Estimated by a model fitted to DFT

[ML-estimated HSE06] monoclinic HfO2, pair made of a sodium-on-hafnium substitution and beryllium in an interstitial position: binding energy (positive if they attract) (Na_Hf(-1) + Be_i(+2) → Na_Hf–Be_i(+1)) = 1.17 eV
[ML-estimated HSE06] CuAu-type InGaAs2, pair made of a tin-on-gallium substitution and chromium in an interstitial position, long-range-ordered alloy: binding energy (positive if they attract) (Sn_Ga(+1) + Cr_i(+1) → Sn_Ga–Cr_i(+2)) = -0.31 eV
[ML-HSE06] zinc-blende GaAs (space group F-43m), Mg on Ga's site next to Nb on Ga's site: binding energy (positive if they attract) (Mg_Ga(-1) + Nb_Ga(+2) → Mg_Ga–Nb_Ga(+1)) = 0.56 eV
[surrogate HSE06] HfZrO4 (space group Pc), Ba on Hf's site next to P on O's site, an ordered alloy: binding energy (positive if they attract) (Ba_Hf(-2) + P_O(+5) → Ba_Hf–P_O(+3)) = 2.92 eV